# Learned estimates of DFT results (not first-principles results)

Formula, Symmetry, Case, Functional, Formation energy E_f [eV]
BeCd3Te4, "P-43m, cubic", "neutral beryllium vacancy defect, Be-rich", ML-r2SCAN+rVV10, 2.35
BeSnAsP, "Cc, monoclinic", "neutral phosphorus vacancy defect, P-rich", ML-r²SCAN, 2.29
Sn5Ti3, I4/mcm, "neutral Sn vacancy, Sn-rich", ML-r²SCAN, 0.69
Sc2Pd2O7, "P4_32_12, tetragonal", "neutral palladium vacancy defect, Pd-rich", ML-r²SCAN, 6.15
PtAu, "P-3m1, trigonal", "neutral platinum vacancy defect, Pt-rich", ML-r²SCAN, 0.58
Y2Ti2SnPbO11, "C2/c, monoclinic", "neutral titanium vacancy defect, Ti-rich", ML-r²SCAN, 14.33
TlNiP3O9, "R3, rhombohedral", "neutral oxygen vacancy defect, O-rich", ML-r²SCAN, 4.21
Ca2Rh3P2, "C2/m, monoclinic", "neutral phosphorus vacancy defect, P-rich", ML-r²SCAN, 3.41
Ra8Bi3PS2, "C2/m, monoclinic", "neutral sulfur vacancy defect, S-rich", ML-r²SCAN, 4.89
RbSb2O4, "Imma, orthorhombic", "neutral rubidium vacancy defect, Rb-rich", ML-r2SCAN+rVV10, 2.94
LiMg3InTe5, "P1, triclinic", "neutral tellurium vacancy defect, Te-rich", ML-r2SCAN+rVV10, 2.55
PdAg2S, Cmcm, "neutral Ag vacancy, Ag-rich", ML-r²SCAN, 0.36
In4(P2S6)3, "C2, monoclinic", "neutral indium vacancy defect, In-rich", ML-r2SCAN+rVV10, 4.00
CdZnSe2, "I-42d, tetragonal", "neutral cadmium vacancy defect, Cd-rich", ML-r2SCAN+rVV10, 3.67
Zn3Ir, "Pm-3n, cubic", "neutral zinc vacancy defect, Zn-rich", ML-r²SCAN, 0.92
Zn5Pd2Bi, "I4/mcm, tetragonal", "neutral palladium vacancy defect, Pd-rich", ML-r²SCAN, 1.26
GaTi4N5, "R-3m, rhombohedral", "neutral gallium vacancy defect, Ga-rich", ML-r²SCAN, 0.00
CaGa2O4, "Fd-3m, cubic", "neutral oxygen vacancy defect, O-rich", ML-r²SCAN, 5.22
ScSiBO5, P21/c, "neutral O vacancy, O-rich", ML-r²SCAN, 5.96
Bi2In3S7, "Cmc2_1, orthorhombic", "neutral sulfur vacancy defect, S-rich", ML-r2SCAN+rVV10, 0.75
CuRhSe4, C2/m, "neutral Se vacancy, Se-rich", ML-r2SCAN+rVV10, 1.29
CsW3Te3, P63/m, "neutral W vacancy, W-rich", ML-r²SCAN, 1.91
LaGdV2O8, I41/amd, "neutral O vacancy, O-rich", ML-r2SCAN+U, 5.48
TeTi2Sn3B2O9N2, "P312, trigonal", "neutral nitrogen vacancy defect, N-rich", ML-r²SCAN, 6.97
ScRuIr, Cmcm, "neutral Sc vacancy, Sc-rich", ML-GGA-PBEsol, 4.27
LiAsO2, "R-3m, rhombohedral", "neutral oxygen vacancy defect, O-rich", ML-r²SCAN, 3.33
CeCu2Cl6, R3, "neutral Cl vacancy, Cl-rich", ML-r2SCAN+rVV10, 2.47
Mn3Al, Pmmn, "neutral Al vacancy, Al-rich", ML-r²SCAN, 2.58
Ca2Ir5B4, "Fmmm, orthorhombic", "neutral boron vacancy defect, B-rich", ML-r²SCAN, 1.70
C2H3N5O2, "P2_12_12_1, orthorhombic", "neutral oxygen vacancy defect, O-rich", ML-r2SCAN+rVV10, 1.51
Sr2ZnO3, Pnma, "neutral Sr vacancy, Sr-rich", ML-r²SCAN, 8.00
Ni5PtSn2, I4/mmm, "neutral Sn vacancy, Sn-rich", ML-r²SCAN, 1.85